Task: estimate the ML-HSE06 + SOC result for the Mg0.75Zn0.25S/GaP0.6875As0.3125 heterojunction, strained to GaP (110) (remark: this method failed a lab check).
Answer: VBO (Zn0.25Mg0.75S − GaAs0.3125P0.6875) -2.0 eV

Task: estimate the ML-HSE06 + SOC result for Al0.0625Ga0.9375As/Al0.75Ga0.25As on GaAs(110) (remark: this method failed a lab check).
Answer: VBO (Al0.0625Ga0.9375As − Al0.75Ga0.25As) 0.4 eV

Task: estimate the ML-HSE06 + SOC result for the AlSb/Al0.125In0.875As heterojunction, strained to InP (110) (remark: this method failed a lab check).
Answer: VBO (AlSb − In0.875Al0.125As) 0.4 eV

Task: estimate the ML-HSE06 + SOC result for the In0.375Al0.375Ga0.25As0.625P0.375/In0.125Al0.6875Ga0.1875As0.625Sb0.375 heterojunction, strained to InP (001) (remark: this method failed a lab check).
Answer: VBO (In0.375Al0.375Ga0.25As0.625P0.375 − In0.125Al0.6875Ga0.1875As0.625Sb0.375) -0.3 eV

Q: What does ML-HSE06 + SOC give for InAs0.875P0.125/In0.625Al0.375As0.6875Sb0.3125 on GaAs0.5Sb0.5(001) (remark: this method failed a lab check)?
A: The VBO (InAs0.875P0.125 − In0.625Al0.375As0.6875Sb0.3125) is -0.2 eV.

Task: estimate the ML-HSE06 + SOC result for Zn0.125Cd0.1875Mg0.6875Se/InP on InP(110) (remark: this method failed a lab check).
Answer: VBO (Zn0.125Cd0.1875Mg0.6875Se − InP) -1.0 eV

Q: What does ML-HSE06 + SOC give for the Ga0.8125Al0.1875As/GaP0.625As0.375 heterojunction, strained to GaAs (001) (remark: this method failed a lab check)?
A: The VBO (Al0.1875Ga0.8125As − GaAs0.375P0.625) is 0.1 eV.

Task: estimate the ML-HSE06 + SOC result for the Ga0.1875In0.8125As/In0.3125Al0.6875As0.9375P0.0625 heterojunction, strained to InP (110) (remark: this method failed a lab check).
Answer: VBO (In0.8125Ga0.1875As − In0.3125Al0.6875As0.9375P0.0625) 0.4 eV

Q: What does ML-HSE06 + SOC give for AlSb/Al0.4375Ga0.5625As0.0625Sb0.9375 on InSb(110) (remark: this method failed a lab check)?
A: The VBO (AlSb − Al0.4375Ga0.5625As0.0625Sb0.9375) is -0.3 eV.

Task: estimate the ML-HSE06 + SOC result for the GaSb0.375As0.625/Al0.1875In0.8125P heterojunction, strained to GaAs (001) (remark: this method failed a lab check).
Answer: VBO (GaAs0.625Sb0.375 − In0.8125Al0.1875P) 1.0 eV

Q: What does ML-HSE06 + SOC give for the Ge0.40625Si0.59375/Ge0.75Si0.25 heterojunction, strained to Si0.5Ge0.5 (001) (remark: this method failed a lab check)?
A: The VBO (Si0.59375Ge0.40625 − Si0.25Ge0.75) is -0.3 eV.

Q: What does ML-HSE06 + SOC give for the GaSb0.0625As0.9375/Ga0.1875In0.8125P heterojunction, strained to In0.125Al0.875As (001) (remark: this method failed a lab check)?
A: The VBO (GaAs0.9375Sb0.0625 − In0.8125Ga0.1875P) is 0.5 eV.

Task: estimate the ML-HSE06 + SOC result for ZnS0.3125Se0.5625Te0.125/GaAs on GaAs(110) (remark: this method failed a lab check).
Answer: VBO (ZnS0.3125Se0.5625Te0.125 − GaAs) -0.8 eV

Task: estimate the ML-HSE06 + SOC result for the In0.875Al0.125As0.1875P0.8125/In0.75Al0.25As0.625P0.375 heterojunction, strained to InP (110) (remark: this method failed a lab check).
Answer: VBO (In0.875Al0.125As0.1875P0.8125 − In0.75Al0.25As0.625P0.375) -0.2 eV

Task: estimate the ML-HSE06 + SOC result for the In0.125Al0.5625Ga0.3125As/Zn0.875Hg0.125S heterojunction, strained to In0.75Ga0.25P (001) (remark: this method failed a lab check).
Answer: VBO (In0.125Al0.5625Ga0.3125As − Hg0.125Zn0.875S) 0.8 eV

Task: estimate the ML-HSE06 + SOC result for Mg0.25Zn0.75O/AlN on In0.125Ga0.875N(0001) (remark: this method failed a lab check).
Answer: VBO (Mg0.25Zn0.75O − AlN) 0.3 eV

Task: estimate the ML-HSE06 + SOC result for the ZnO/Al0.8125In0.1875N heterojunction, strained to GaN (0001) (remark: this method failed a lab check).
Answer: VBO (ZnO − In0.1875Al0.8125N) 0.4 eV

Q: What does ML-HSE06 + SOC give for the Ga0.375In0.625As/In0.0625Al0.9375As0.4375P0.5625 heterojunction, strained to GaAs (110) (remark: this method failed a lab check)?
A: The VBO (In0.625Ga0.375As − In0.0625Al0.9375As0.4375P0.5625) is 1.0 eV.

Task: estimate the ML-HSE06 + SOC result for the AlSb0.25As0.75/Al0.875In0.125As heterojunction, strained to GaAs (110) (remark: this method failed a lab check).
Answer: VBO (AlAs0.75Sb0.25 − In0.125Al0.875As) 0.4 eV

Q: What does ML-HSE06 + SOC give for GaAs0.8125P0.1875/In0.375Ga0.625As0.4375P0.5625 on GaAs(001) (remark: this method failed a lab check)?
A: The VBO (GaAs0.8125P0.1875 − In0.375Ga0.625As0.4375P0.5625) is 0.1 eV.

Task: estimate the ML-HSE06 + SOC result for the InP0.625As0.375/In0.25Al0.6875Ga0.0625As heterojunction, strained to GaAs (110) (remark: this method failed a lab check).
Answer: VBO (InAs0.375P0.625 − In0.25Al0.6875Ga0.0625As) 0.3 eV

Task: estimate the ML-HSE06 + SOC result for the Ga0.3125In0.6875P/Ge0.34375Si0.65625 heterojunction, strained to Ge0.90625Sn0.09375 (110) (remark: this method failed a lab check).
Answer: VBO (In0.6875Ga0.3125P − Si0.65625Ge0.34375) -0.6 eV

Task: estimate the ML-HSE06 + SOC result for the MgTe0.125S0.875/Ga0.9375In0.0625As heterojunction, strained to AlP0.25Sb0.75 (001) (remark: this method failed a lab check).
Answer: VBO (MgS0.875Te0.125 − In0.0625Ga0.9375As) -1.6 eV

Q: What does ML-HSE06 + SOC give for the Al0.125In0.875P/Ga0.25In0.75As heterojunction, strained to GaAs (001) (remark: this method failed a lab check)?
A: The VBO (In0.875Al0.125P − In0.75Ga0.25As) is -0.7 eV.